Estimates, from a fitted model

compound | ML-estimated average volume per atom [Å³]
GaInCl6 (gallium indium chloride): 28.2
Ba2.3Sr0.7Ge2P4 [P21/c]: 27.6
SrSn(GeO3)3: 14.20
Hg2(H4SO6)(H6SO6)·2H2O: 10.12
CuPd2S5 (copper palladium sulfide): 18.07
NaLaP4O12: 13.16
NaSO3: 13.44
H4AgNSeO4: 10.85
HfOAu [I4mm]: 14.73
PrBi2ClS4: 24.6
PdH3CCl [I213, No. 199]: 12.60
Tl2Si3O9: 13.17
La6Ni(SnO7)2: 14.44
La11Ru4 [Fm-3m]: 30.2
SbI2O2F6: 17.48
H4PbC2S0.2Se0.8O3F [C2/c, No. 15]: 11.85
MgTeO4: 10.98
HgI2N4Se6: 25.8
Ru2PdIr: 13.91
NdAuP (neodymium gold phosphide) [P63/mmc, No. 194]: 21.1
Tl3FeBr5 [I4/mcm]: 31.9
H5SeIClO6: 12.56
Zn2SO3F2: 12.35
Sr3FePtO6 (strontium iron platinum oxide): 13.59
BaPt0.95Ni0.05 [P63/mmc]: 29.7
MgH4(IO)2: 17.56
intermetallic AlDyRh [P-62m, No. 189]: 18.88
Ce12C6I17: 33.2
BaMgPdH4 (barium magnesium palladium hydride) [P213, No. 198]: 13.86
Li4C7BrNO: 13.35
Ag2CoRbO8V2: 13.52
Ba2Nd2CuTe2O12: 13.99